Surrogate-model predictions

Pm-3m RuAl(110) on R32 Ni3Se2(01-12) | surrogate r²SCAN+rVV10 | work of separation 2.46 J/m²
Ni(001) on MgO(110) (rock salt structure) | surrogate r²SCAN+rVV10 (remark: this method failed a lab check: a work of adhesion's change between two substrates) | work of separation 2.36 J/m²